TaCr3Bi3Se7S (space group P-3m1) by ML-r2SCAN+rVV10 → plasma frequency 2.5 eV
InGa2AlSe6 (space group C2/m) by ML-r²SCAN → predicted electronic band gap 1.3 eV